In place of calculations or measurements, all entries below give a machine-learned model's estimate of what the named method would yield. Some random noise has been added.

In surrogate hybrid DFT (HSE06), the total association energy (energy released when the vacancy and all dopants come together, all species neutral) associated with the Mg2V complex in α-Ge is 2.83 eV.
In the case of Ta at an interstitial site bound to a vacancy whose nearest neighbours include four C in diamond-cubic Ge (Fd-3m), the neutral-interstitial binding energy from surrogate hybrid DFT (HSE06) is 5.8 eV.
With the surrogate hybrid DFT (HSE06) functional, the pairing energy (energy cost of separating the pair) for neutral pair from neutral constituents for a complex of substitutional Sc and substitutional Mn (ScSi–MnSi) in silicon (Si) works out to 1.88 eV.
For reference, the surrogate hybrid DFT (HSE06) association energy (neutral defects, energy released on pairing) for the (Ru$_{\mathrm{Ge}}$–Au$_{\mathrm{i}}$) defect complex in Ge is 1.7 eV.
What does surrogate hybrid DFT (HSE06) give for the E<sub>b</sub> for neutral pair from neutral constituents (positive if bound) of a copper interstitial next to a ruthenium-on-silicon substitution in zinc-blende SiGe (an ordered alloy)? 1.6 eV.
Note on the defect in diamond cubic Si (Fd-3m) made by adding a single Ru interstitial to the Sb2V complex: sequential binding energy (energy with which the preformed neutral cluster holds one further neutral interstitial) with surrogate hybrid DFT (HSE06) is 3.0 eV.
Estimated interstitial trapping energy (energy before capture minus energy after, neutral charge states throughout) for the Ag_i defect trapped by a single As4V defect in Ge (surrogate hybrid DFT (HSE06)): 3.23 eV.
The table lists the surrogate hybrid DFT (HSE06) pairing energy (neutral pair from neutral constituents, positive means attraction) for W_Si-Cu_Ge in zinc-blende SiGe (ordered alloy phase) as 0.9 eV.
In surrogate hybrid DFT (HSE06), the Eb (neutral defects, positive = bound) associated with La on Si's site next to interstitial Hf in diamond cubic Si (Fd-3m) is 2.6 eV.
With surrogate hybrid DFT (HSE06), the neutral-interstitial binding energy for the defect in diamond-cubic germanium made by adding the Ta interstitial to the vacancy-centred Sb3V cluster is about 2.0 eV.
For the interstitial trapping energy of one Mo atom in an interstitial position attached to a vacant site bordered by one Sb in substitutional positions in diamond-cubic Ge (remark: all defects neutral), surrogate hybrid DFT (HSE06) yields about 2.7 eV.
We consider a substitutional niobium dopant paired with a substitutional chlorine dopant in Ge (germanium), for which the surrogate hybrid DFT (HSE06) binding energy E_b for neutral pair from neutral constituents (energy cost of separating the pair) is 2.1 eV.
Method: surrogate hybrid DFT (HSE06); property: binding energy (positive if they attract) (between neutral defects); structure: an Au–Br defect pair (AuGe–BrGe) in germanium; value: 1.6 eV.
Checked the surrogate hybrid DFT (HSE06) association energy (positive = bound) for neutral defects for the fluorine–fluorine complex (F_{i}–F_{i}) in diamond-cubic Ge and got about 1.09 eV.
As for the complex formed by a substitutional Zn atom and a B interstitial in Ge, the complex binding energy (energy cost of separating the pair) for neutral defects with surrogate hybrid DFT (HSE06) comes out at 1.9 eV.
For a Ba_Si-Ba_Si pair in diamond cubic silicon, the binding energy (positive if they attract) (between neutral defects) expected from surrogate hybrid DFT (HSE06) is about 2.3 eV.
